Estimated by a model fitted to DFT

Within ML-r2SCAN+rVV10, Fm-3m Al(100) on Fd-3m LaMg2(100) is found to have a work of separation per unit area of 2.08 J m⁻².
Within ML-r2SCAN+rVV10, SrGa2Te4(010) [Cccm] on a Ca3GeO(110) [Imma] substrate is found to have a work of separation per unit area of 1.26 J m⁻².